Estimates, from a fitted model

compound | ML-estimated Debye temperature θ_D [K]
NdNbS (Im-3m) = 277
AlTbV = 305
Mo₀.₅Re₀.₅ = 378
Sm₀.₃Gd₀.₇Ge₂Mn₂ (No. 139) = 342
Co₂GdP₂ = 409
B₃HgKTe₆ = 128
Re0.25W0.75 = 367
La₀.₉Bi₀.₁FeAsO₀.₈₅ = 301
IrLu₂NiO₆ = 352
Ba₈HgS₂₂Ti₆ = 261
F = 157
Sn₇Yb₃ = 205
Al₃BaPt = 295
Ag₃NO₃W = 165
BeGa = 485
Ba₂CoO₂Sb₂Sr₂ = 201